formula & symmetry & case & functional & remark & result \\
\hline
cubic disodium telluride & #225 & - & ML-r2SCAN+rVV10 & - & shear modulus G 12.3 GPa \\
monolayer ZrSe2 on TiN(100) & - & - & ML-r2SCAN+rVV10 with HSE06 band edges & this method failed a lab check & n-type Schottky barrier 0.18 eV \\
Pb(001) coating on NbN(001) & - & - & ML-r2SCAN+rVV10 & this method failed a lab check & separation work 0.97 J/m2 \\
BaCaPt4Si4 & Pmma & - & ML-r²SCAN & - & shear modulus G 41.1 GPa \\
tetragonal Mg₅TeS₄ & #119 & neutral S vacancy, sulfur chemical potential at its upper limit & ML-r²SCAN & - & ΔE_f 4.75 eV \\
orthorhombic Au₂SbSe₃ & #57 & Se vacancy, in the growth regime where the defect forms most readily & ML-r2SCAN with HSE06 band edges & further charges may be stable & defect formation energy E^f for a mid-gap Fermi level 1.03 eV \\
Y(0001) coating on LaGaO₃(100) & - & - & ML-r2SCAN+rVV10 with HSE06 band edges & - & n-type Schottky barrier 1.25 eV \\
Bi3SbTe6 & Cm & Bi on Te's site & ML-r2SCAN with HSE06 band edges & further charges may be stable & (0/1−) charge transition level above the VBM 0.00 eV \\
P4/nmm ThOTe(001) on R-3m Ba3Nb2O8(01-12) & - & - & ML-r2SCAN+rVV10 with HSE06 band edges & - & valence band offset of the film with respect to the substrate 2.14 eV \\
rhombohedral Sc₃IrO₆ & #148 & vanadium-for-Ir substitution & an ML model of the study of a defect (r2SCAN, against HSE06's band edges, with one trapped carrier's self-interaction removed) & further charges may be stable & ΔE_f of the defect at midgap under optimal growth conditions for its formation 0.71 eV \\
GaN/In₀.₃₁₂₅Al₀.₃₇₅Ga₀.₃₁₂₅N heterostructure, (0001) orientation, at the in-plane lattice constant of AlN & - & - & ML-HSE06+SOC & this method failed a lab check & conduction band offset of the second layer with respect to the first layer -0.54 eV \\
Hf2Se & P63/mmc & (0001) surface & ML-RPBE & - & DFT (RPBE) adsorption energy for O* -2.85 eV \\